Estimates, from a fitted model

Columns: ML-estimated fundamental gap [electron volts]; ML-estimated ΔH_f [eV/atom]; ML-estimated Debye temperature Θ_D [K]
BaCeCuS$_{2.99}$Se$_{0.01}$ is 1.81 -2.0 265
Ge1 Hg1 Na2 Se6 Si1 is 2.32 -0.67 170
Ga5 N1 Si3 is 0.95 -0.10 376
Ag1 Tb1 Te2 is 1.15 -1.0 182
Co2 F13 Hf2 N1 Rb4 is 3.74 -3.1 312
RbS4SiSm is 3.49 -1.7 226
KAlS$_{2}$ (potassium aluminum sulfide) is 4.48 -1.6 262
EuLaTlS$_{3}$ (europium lanthanum thallium sulfide) is 1.87 -1.9 210
RbNaZn$_{2}$O$_{3}$ (rubidium sodium zinc oxide) is 3.14 -1.7 345
InP$_{0.86}$Sb$_{0.14}$ is 1.01 -0.31 278
VH$_{5}$ (vanadium hydride) is 3.40 0.07 457
Pd0.94Ni0.06Se (space group P42/m) is 0.43 -0.34 226
Br3 Mn4 Sb2 is 1.84 -0.65 175
Ba$_{1.92}$Sr$_{0.08}$ScSbO$_{6}$ is 4.18 -3.1 523
RhSnS$_{3}$ (rhodium tin sulfide) is 1.10 -0.56 286
Dy2SnO5 is 4.34 -3.2 398